Q: What does ML-r²SCAN+rVV10 give for TlCsBr<sub>3</sub> (P1)?
A: The valence-band separation E<sub>v1</sub> − E<sub>v2</sub> is 0.917 eV.

Q: What does ML-r²SCAN+rVV10 give for SrCl2 (P4/n)?
A: The valence-band separation E<sub>v1</sub> − E<sub>v2</sub> is 0.000 eV.

Q: What does ML-r²SCAN+rVV10 give for Ag2AsH12C6SN4 (P-1)?
A: The valence-band separation E<sub>v1</sub> − E<sub>v2</sub> is 0.210 eV.

Q: What does ML-r²SCAN+rVV10 give for CaBaTeS (R3m)?
A: The valence-band separation E<sub>v1</sub> − E<sub>v2</sub> is 0.006 eV.